Learned estimates of DFT results for possibly hypothetical materials (not calculations).

crystal; method; remark; formation energy [eV/atom]
melt-quenched amorphous As14Ge20Se8Si21Te37; ML-r2SCAN+D3; a learned potential made the glass; 0.0